Surrogate-model predictions for real and hypothetical materials.

tetragonal MnCr5Ru5Pt3 in No. 119 was studied in ML-r2SCAN, where its elastic constant (C66) equals 134.4 GPa.
monoclinic Ba2RuMg in No. 8 was studied in ML-r2SCAN+rVV10, where its elastic constant (C66) equals 7.0 GPa.
Within ML-r2SCAN, tetragonal V4Re5Zn in No. 123 is found to have an elastic constant (C66) of 121.5 GPa.
Within ML-r2SCAN, tetragonal MoCoB2 in No. 129 is found to have an elastic constant (C66) of 241.0 GPa.
Within ML-r2SCAN+U, NiCoInO4 in Imma is found to have an elastic constant (C66) of 45.5 GPa.
LuAl2Re3O15 in Pmmn was studied in ML-r2SCAN, where its elastic constant (C66) equals 29.4 GPa.
monoclinic AcZn2InSnF14 in No. 12 was studied in ML-r2SCAN, where its elastic constant (C66) equals 24.4 GPa.
orthorhombic La2Al2GeS8 in No. 36 was studied in ML-r2SCAN+rVV10, where its elastic constant (C66) equals 25.7 GPa.
triclinic Si9H6O2 in No. 2 was studied in ML-r2SCAN+rVV10, where its elastic constant (C66) equals 17.0 GPa.
tetragonal LaAgZnIn2 in No. 119 was studied in ML-r2SCAN, where its elastic constant (C66) equals 27.9 GPa.
Within ML-r2SCAN, orthorhombic Fr3Sr2CaP3O12 in No. 63 is found to have an elastic constant (C66) of 24.0 GPa.
YLaTcPt in Pm was studied in ML-r2SCAN, where its elastic constant (C66) equals 30.7 GPa.